Machine-learning estimates, not calculations

{"compound": "monoclinic hafnium oxide", "space_group": "P2₁/c", "system": "Li–O complex (Liᵢ–Oᵢ)", "method": "ML-estimated hybrid DFT (HSE06)", "remark": "shallow levels aren't counted", "E(2+/+) - E_VBM [eV]": 0.6}